# Surrogate-model predictions for known or invented materials

At the ML-r2SCAN+rVV10 level, Ca2P3 (Fmmm) shows a width of the largest phonon bandgap of 56 cm-1.
At the ML-r2SCAN+rVV10 level, SbFe2Se3 (Cmcm) shows a width of the largest phonon bandgap of 7 cm-1.
At the ML-r2SCAN+rVV10 level, SnBa3O (Pm-3m) shows a width of the largest phonon bandgap of 32 cm-1.
At the ML-r2SCAN meta-GGA level, Cd2Se2O7 (Cm) shows a width of the largest phonon bandgap of 148 cm-1.
According to ML-r2SCAN+rVV10, FeKAs (Pmc21) has a width of the largest phonon bandgap of 10 cm-1.
According to ML-r2SCAN meta-GGA, Nb3Pa3Te10As4 (I-43m) has a width of the largest phonon bandgap of 8 cm-1.
According to ML-r2SCAN+U, Ca4CrMo3Pb8O24 (Pnma) has a width of the largest phonon bandgap of 85 cm-1.
At the ML-r2SCAN+rVV10 level, CdDyKO3 (Cmcm) shows a width of the largest phonon bandgap of 16 cm-1.